Crystal & Symmetry & Method & E_onset (direct absorption, α = 1/μm) [eV] \\
\hline
WIn2O7 & C2/c & ML-r2SCAN+rVV10 shifted to the HSE06 gap & 3.82 \\
K2Sc2ZrS6 & C2/m & ML-r2SCAN+rVV10 shifted to the HSE06 gap & 3.28 \\
Ac2GeAt2 & R-3m & ML-r2SCAN+rVV10 shifted to the HSE06 gap & 0.92 \\
Rb2BaO2 & P21/c & ML-r2SCAN+rVV10 shifted to the HSE06 gap & 3.39 \\
Au3Co4YO12 & Im-3 & ML-r2SCAN+U shifted to the HSE06 gap & 3.06 \\
Co2YLaO6 & Pnma & ML-r2SCAN shifted to the HSE06 gap & 3.08 \\
YP5 & P21/m & ML-r2SCAN shifted to the HSE06 gap & 1.43 \\
ZrAg3F7 & Cm & ML-r2SCAN shifted to the HSE06 gap & 4.06 \\
UK6O6 & R-3 & ML-r2SCAN shifted to the HSE06 gap with spin–orbit coupling & 4.32 \\
YCeSe4 & P2/m & ML-r2SCAN+rVV10 shifted to the HSE06 gap & 1.72 \\
FeMnAs5O11 & Cmmm & ML-r2SCAN+U shifted to the HSE06 gap & 3.30 \\
Mg4Nb8Bi9Sb3Rh9Au3 & C2/c & ML-r2SCAN shifted to the HSE06 gap & 1.21 \\
GaCs2BTe4 & C2 & ML-r2SCAN+rVV10 shifted to the HSE06 gap & 2.57 \\
AlSc4SbS9 & Aea2 & ML-r2SCAN shifted to the HSE06 gap & 3.00 \\
Ag4Rb3Cs3I6Cl4 & I4/mmm & ML-r2SCAN shifted to the HSE06 gap with spin–orbit coupling & 3.09 \\
AgCl11 & P-1 & ML-r2SCAN+rVV10 shifted to the HSE06 gap & 2.19 \\